{"formula": "amorphous Se58Sc26Y16 oxynitride with 6% N", "xc": "ML-DFT (r2SCAN)", "remark": "a learned potential made the glass", "predicted bandgap with tail states [eV]": 3.2}
{"formula": "amorphous Al0.45Sc0.33La0.22O1.5", "xc": "ML-hybrid DFT (HSE06)", "remark": "a learned potential made the glass", "predicted bandgap with tail states [eV]": 5.3}
{"formula": "amorphous Ge0.06As0.28Te0.66", "xc": "ML-hybrid DFT (HSE06)", "remark": "a learned potential made the glass", "predicted band gap (tail states excluded) [eV]": 1.3}
{"formula": "amorphous Ge0.05Si0.19S0.76", "xc": "ML-hybrid DFT (HSE06)", "remark": "a learned potential made the glass", "predicted band gap (tail states excluded) [eV]": 3.5}
{"formula": "amorphous SiTaAlOxNy (Si:Ta:Al = 75:20:5, O:N = 86:14)", "xc": "ML-DFT (r2SCAN)", "remark": "a learned potential made the glass", "predicted bandgap with tail states [eV]": 2.8}
{"formula": "amorphous Si0.53Ta0.3La0.17O2.065", "xc": "ML-DFT (r2SCAN)", "remark": "a learned potential made the glass", "predicted bandgap with tail states [eV]": 4.0}
{"formula": "amorphous Si0.51Sr0.31La0.18O1.6", "xc": "ML-DFT (r2SCAN)", "remark": "a learned potential made the glass", "predicted bandgap with tail states [eV]": 4.4}
{"formula": "amorphous Mg0.13Ge0.16Sb0.12Te0.22S0.37", "xc": "ML-r²SCAN+D3", "remark": "a learned potential made the glass", "predicted band gap (tail states excluded) [eV]": 1.7}
{"formula": "amorphous Ga0.63Al0.19Mg0.18O1.41", "xc": "ML-DFT (r2SCAN)", "remark": "a learned potential made the glass", "predicted bandgap with tail states [eV]": 3.3}
{"formula": "amorphous YSiAlOxNy (Y:Si:Al = 55:39:6, O:N = 91:9)", "xc": "ML-hybrid DFT (HSE06)", "remark": "a learned potential made the glass", "predicted bandgap with tail states [eV]": 4.9}
{"formula": "amorphous Si0.61Y0.29Ti0.1O1.855", "xc": "ML-hybrid DFT (HSE06)", "remark": "a learned potential made the glass", "predicted bandgap with tail states [eV]": 4.8}
{"formula": "amorphous As39N14Se11Te36", "xc": "ML-hybrid DFT (HSE06)", "remark": "a learned potential made the glass", "predicted band gap (tail states excluded) [eV]": 1.6}
{"formula": "amorphous AlSrOxNy (Al:Sr = 71:29, O:N = 78:22)", "xc": "ML-DFT (r2SCAN)", "remark": "a learned potential made the glass", "predicted bandgap with tail states [eV]": 2.8}
{"formula": "amorphous As76Ti24 oxide", "xc": "ML-hybrid DFT (HSE06)", "remark": "a learned potential made the glass", "predicted bandgap with tail states [eV]": 4.3}
{"formula": "amorphous Al0.42Y0.33Sc0.18Si0.07O1.535", "xc": "ML-DFT (r2SCAN)", "remark": "a learned potential made the glass", "predicted bandgap with tail states [eV]": 4.3}
{"formula": "amorphous As31Ge15Te49Se5", "xc": "ML-r²SCAN+D3", "remark": "a learned potential made the glass", "predicted band gap (tail states excluded) [eV]": 1.1}
{"formula": "amorphous Ge0.36Si0.25S0.39", "xc": "ML-r²SCAN+D3", "remark": "a learned potential made the glass", "predicted band gap (tail states excluded) [eV]": 1.6}
{"formula": "amorphous Mg0.54Al0.28Si0.18O1.32", "xc": "ML-DFT (r2SCAN)", "remark": "a learned potential made the glass", "predicted bandgap with tail states [eV]": 3.9}
{"formula": "amorphous Si0.62La0.38O1.81", "xc": "ML-hybrid DFT (HSE06)", "remark": "a learned potential made the glass", "predicted bandgap with tail states [eV]": 5.8}
{"formula": "amorphous Y42Si30Sc28 oxide", "xc": "ML-hybrid DFT (HSE06)", "remark": "a learned potential made the glass", "predicted bandgap with tail states [eV]": 5.5}
{"formula": "amorphous Ga0.1Ge0.22As0.32Se0.36", "xc": "ML-hybrid DFT (HSE06)", "remark": "a learned potential made the glass", "predicted band gap (tail states excluded) [eV]": 1.8}
{"formula": "amorphous SiScOxNy (Si:Sc = 63:37, O:N = 64:36)", "xc": "ML-DFT (r2SCAN)", "remark": "a learned potential made the glass", "predicted bandgap with tail states [eV]": 3.1}
{"formula": "amorphous Si11Se7Te82", "xc": "ML-r²SCAN+D3", "remark": "a learned potential made the glass", "predicted band gap (tail states excluded) [eV]": 1.0}
{"formula": "amorphous GeTaLaOxNy (Ge:Ta:La = 57:26:17, O:N = 81:19)", "xc": "ML-hybrid DFT (HSE06)", "remark": "a learned potential made the glass", "predicted bandgap with tail states [eV]": 3.9}
{"formula": "amorphous Ga0.05Sb0.06Te0.3Se0.59", "xc": "ML-hybrid DFT (HSE06)", "remark": "a learned potential made the glass", "predicted band gap (tail states excluded) [eV]": 1.4}
{"formula": "amorphous Ge61Mo33Y6 oxynitride with 29% N", "xc": "ML-DFT (r2SCAN)", "remark": "a learned potential made the glass", "predicted bandgap with tail states [eV]": 2.2}
{"formula": "amorphous Ge0.11S0.89", "xc": "ML-r²SCAN+D3", "remark": "a learned potential made the glass", "predicted band gap (tail states excluded) [eV]": 2.5}
{"formula": "amorphous Ge39As12Se49", "xc": "ML-hybrid DFT (HSE06)", "remark": "a learned potential made the glass", "predicted band gap (tail states excluded) [eV]": 1.9}
{"formula": "amorphous Ge67Sc33 oxynitride with 35% N", "xc": "ML-hybrid DFT (HSE06)", "remark": "a learned potential made the glass", "predicted bandgap with tail states [eV]": 3.8}
{"formula": "amorphous Si0.52Sc0.48O1.76", "xc": "ML-hybrid DFT (HSE06)", "remark": "a learned potential made the glass", "predicted bandgap with tail states [eV]": 5.6}
{"formula": "amorphous Si0.04Sb0.09Se0.82S0.05", "xc": "ML-hybrid DFT (HSE06)", "remark": "a learned potential made the glass", "predicted band gap (tail states excluded) [eV]": 2.0}
{"formula": "amorphous Ge37Si11Te30Se22", "xc": "ML-r²SCAN+D3", "remark": "a learned potential made the glass", "predicted band gap (tail states excluded) [eV]": 1.2}